* BaLi4Hf3Nb2N8 (space group P-3m1): ML-r2SCAN speed of sound (transverse waves) 3.9 km s⁻¹
* Na2O (space group Fm-3m): ML-r2SCAN speed of sound (transverse waves) 3.7 km s⁻¹
* Zn3GaSi4Ni4Rh4 (space group Fmmm): ML-r2SCAN speed of sound (transverse waves) 2.6 km s⁻¹
* K2VH8 (space group Pnma): ML-r2SCAN speed of sound (transverse waves) 2.6 km s⁻¹
* Rh2Pd2Zn3 (space group C2/m): ML-r2SCAN speed of sound (transverse waves) 2.3 km s⁻¹
* La2Co4GeGa3 (space group Pmma): ML-r2SCAN speed of sound (transverse waves) 2.4 km s⁻¹
* Pd4SrCa2 (space group Immm): ML-r2SCAN speed of sound (transverse waves) 1.9 km s⁻¹
* Rh3ZrY2 (space group P-3m1): ML-r2SCAN speed of sound (transverse waves) 1.9 km s⁻¹